crystal & symmetry & case & method & remark & result \\
\hline
ZnNbF$_6$ (zinc niobium fluoride) & P$\bar{1}$ & (001) facet, from the bulk band edges & ML-HSE06 & - & VBM depth below vacuum 6.50 eV \\
InAs/Hg$_{0.0625}$Mg$_{0.9375}$Se, coherently strained to (001)-oriented In$_{0.25}$Ga$_{0.75}$Sb & - & - & ML-HSE06 with spin–orbit coupling & this method failed a lab check & conduction-band offset (Hg$_{0.0625}$Mg$_{0.9375}$Se minus InAs) 1.15 eV \\
melt-quenched amorphous Si–Mg–O–N (35.9 at.% Si, 2.3 at.% Mg, 37.1 at.% O and 24.7 at.% N) & - & - & ML-r2SCAN with HSE06's shift & a learned potential made the glass; this method failed a lab check & estimated Tauc-plot optical bandgap 5.31 eV \\
Si(110)–AuCu$_3$ interface, with P segregated at the interface & - & - & ML-r2SCAN with HSE06 band edges & this method failed a lab check & electron barrier height 0.43 eV \\
RuAl(110)/rock salt-type MgO(110) & - & - & ML-r2SCAN+rVV10 & this method failed a lab check & reversible work per unit area to separate the interface into two free surfaces 2.11 J/m^2 \\
thallium cadmium fluoride (TlCdF$_3$) & Pnma & - & ML-r2SCAN+rVV10 & - & shear elastic modulus 18.5 GPa \\
silicon diselenide (SiSe$_2$) & P2$_1$/c & As$_{Se}$, optimal growth conditions for forming the defect & ML-r2SCAN+rVV10 with HSE06 band edges & further charges may be stable & E$_{form}$ (E$_F$ at midgap) 0.98 eV \\
Ru-Ta-Ga compound Ru$_2$TaGa & Fm$\bar{3}$m & (100) facet & ML-r2SCAN+rVV10 & - & electron work function 3.76 eV \\
beta-BaHf(PO$_4$)$_2$ & - & (0001) facet & ML-r2SCAN & - & VBM depth below vacuum 5.13 eV \\
Pm$\bar{3}$m NiAl(110) on a R$\bar{3}$m SmSI(0001) substrate & - & - & ML-r2SCAN+rVV10 with HSE06 band edges & this method failed a lab check; 4f levels left out & electron barrier height 1.09 eV \\
Sc6As2TeSe3 & C2/m & - & ML-r2SCAN & - & B$_0$ 82 GPa \\
melt-quenched amorphous Si–La–Nb–O (18.4 at.% Si, 9.9 at.% La, 5.8 at.% Nb and 66 at.% O) & - & - & ML-r2SCAN with HSE06's shift & a learned potential made the glass; this method failed a lab check & estimated Tauc-plot optical bandgap 4.83 eV \\
W2AgAs & Cmcm & (001) surface & ML-r2SCAN & - & surface formation energy 1.03 J/m^2 \\
La$_5$As$_4$P & Immm & - & ML-r2SCAN+rVV10 & - & formation energy from the elements -1.82 eV/atom \\
Sc2Zr2SnO6(AlO3)2 & C2 & (100) surface & ML-r2SCAN & - & VBM depth below vacuum 6.92 eV \\
Rb$_2$MgHfS$_4$ (rubidium magnesium hafnium sulfide) & P2/c & - & ML-r2SCAN & - & clamped-ion permittivity ε$_∞$ computed with the r2SCAN functional 4.85 \\
Ag$_2$CoF$_6$ (silver cobalt fluoride) & P4$_2$/mnm & - & ML-r2SCAN & - & formation energy from the elements -1.67 eV/atom \\
InAs/In$_{0.8125}$Ga$_{0.1875}$As$_{0.625}$P$_{0.375}$, coherently strained to (001)-oriented GaP & - & - & ML-HSE06 with spin–orbit coupling & this method failed a lab check & valence-band offset (InAs minus In$_{0.8125}$Ga$_{0.1875}$As$_{0.625}$P$_{0.375}$) 0.28 eV \\
Ag2MoO4 & Pnnm & - & ML-r2SCAN+rVV10 & - & hole eff. mass 2.48 m₀ \\
Mg3Zr4Fe8Ni12B6C3 & P1 & - & ML-r2SCAN & - & formation energy from the elements -0.28 eV/atom \\
GaAs$_{0.875}$P$_{0.125}$/Al$_{0.0625}$Ga$_{0.9375}$As$_{0.625}$Sb$_{0.375}$, coherently strained to (001)-oriented GaAs & - & - & ML-HSE06 with spin–orbit coupling & this method failed a lab check & conduction-band offset (Al$_{0.0625}$Ga$_{0.9375}$As$_{0.625}$Sb$_{0.375}$ minus GaAs$_{0.875}$P$_{0.125}$) 0.09 eV \\
RbPtPaSe$_3$ (rubidium platinum protactinium selenide) & Cmcm & - & ML-HSE06 & - & estimated band gap 1.25 eV \\
monolayer GaS on IrTe2 & - & - & ML-r2SCAN+rVV10 & - & unrelaxed separation energy per unit area 0.24 J/m^2 \\
SrGeTe$_2$ & C2/c & - & ML-HSE06 & - & estimated band gap 1.86 eV \\